Learned estimates of DFT results for materials that may not exist (not first-principles results)

According to ML-PBEsol+SOC, ZrTe₄ (zirconium telluride) (space group P4/mcc) has a room-temperature resistivity of 69 μΩ cm.
At the ML-r2SCAN+rVV10 level, amorphous TaTeSe (atomic ratio Ta:Te:Se = 9:82:9) (remark: a learned potential made the glass) shows a dens. of 5.79 g cm⁻³.
At the ML-RPBE level, the (331) surface of PtGeNb (space group F4̄3m) shows a CO adsorption energy using the revised PBE functional of Hammer, Hansen and Nørskov of -1.34 eV.
At the ML-r2SCAN meta-GGA level, paraelectric tin thiohypodiphosphate shows a B_0 of 19.4 GPa.
At the ML-r2SCAN+rVV10 level, CsTl₇Sb₈S₂₀ (space group C2/m) shows an average electron effective mass of 0.53 m0.
According to ML-HSE06 hybrid DFT, SrCrO(VO₄) (space group Pnma) has a predicted energy gap of 3.23 eV.
According to ML-HSE06 hybrid DFT, CaY₅As₆ (calcium yttrium arsenide) (space group C2/m) has a predicted energy gap of 0.00 eV.
According to ML-r2SCAN meta-GGA, YScBiSbO₈ (space group R3) has a formation energy of -2.34 eV/atom.
According to ML-r2SCAN with HSE06 band edges, antisite Au on the La sublattice in La₂ScAuO₆ (lanthanum scandium gold oxide) (space group Cmme) (remark: further charges may be stable) has a charge-state transition level (+/0) referenced to the VBM of 0.90 eV.
According to ML-r2SCAN, quasi-harmonic to first order, Ca₆Hf₉Mg₂Ti₃Ge₁₆ (space group P6̄m2) has a mean linear thermal expansion coefficient at room temperature from r2SCAN of 11.2 ×10⁻⁶ K⁻¹.
At the ML-r2SCAN+rVV10 with HSE06 band edges level, a TiO₂(100) (P4₂/mnm)/cubic C(100) heterostructure shows an E_v(TiO₂) - E_v(C) of -1.63 eV.
At the ML-RPBE level, the (001) surface of Ni₅Pd₃ intermetallic (space group P4/mmm) shows a RPBE ΔE_ads(*H) of -0.25 eV.
According to ML-r2SCAN+rVV10 with HSE06 band edges, CaWO₄(001) covered by TiN(001) has an n-type SBH of 0.58 eV.
According to ML-r2SCAN+rVV10, tetragonal zirconia-type HfO₂(001) covered by Re(0001) (remark: this method failed a lab check) has a work of separation W_sep of 1.56 J m⁻².
At the ML-r2SCAN+rVV10 with HSE06 band edges level, R-3m CuAlO2(01-12) on R-3m AgInO2(01-12) shows an E_v(CuAlO₂) - E_v(AgInO₂) of 0.59 eV.
According to ML-r2SCAN meta-GGA, the (110) surface of Dy₃Lu₂Se₇ (dysprosium lutetium selenide) (space group C2/m) has a work function φ of 3.66 eV.
At the ML-HSE06+SOC level, the Ge₁₋ₓSnₓ (x = 0.09375)/In₀.₀₆₂₅Ga₀.₉₃₇₅As₀.₆₈₇₅Sb₀.₃₁₂₅ heterojunction on a (001) Ge substrate (remark: this method failed a lab check) shows an E_v(Ge₀.₉₀₆₂₅Sn₀.₀₉₃₇₅) - E_v(In₀.₀₆₂₅Ga₀.₉₃₇₅As₀.₆₈₇₅Sb₀.₃₁₂₅) of 0.29 eV.
According to ML-r2SCAN with HSE06 band edges, Ta vacancy in LaTaO4 (space group P21/c) (in the growth that favours it most) (remark: further charges may be stable) has a defect formation energy E^f for a mid-gap Fermi level of 4.30 eV.
At the ML-r2SCAN meta-GGA level, tin sesquiselenide (Sn₂Se₃) (space group P2) shows a clamped-ion permittivity ε_∞ computed with the r2SCAN functional of 10.6.
According to ML-r2SCAN+rVV10, YCuSe₂ (yttrium copper selenide) (space group R3m) has a formation energy of -1.40 eV/atom.
At the ML-PBEsol+SOC level, TaPd6Ga (space group P4/mmm) shows a room-temperature resistivity of 26.8 μΩ cm.
At the ML-r2SCAN with HSE06 band edges level, Li replacing Ca in CaAu₂O₄ (calcium gold oxide) (space group I4₁/a) (remark: further charges may be stable) shows a charge-state transition level (0/-) referenced to the VBM of 0.69 eV.
According to ML-r2SCAN meta-GGA, the (001) surface of Ca₃Pd₂Ga₉ intermetallic (space group Immm) has a work function φ of 3.35 eV.
According to ML-r2SCAN meta-GGA, the (001) surface of TaMnSb (tantalum manganese antimonide) (space group P4/nmm) has a work function φ of 4.24 eV.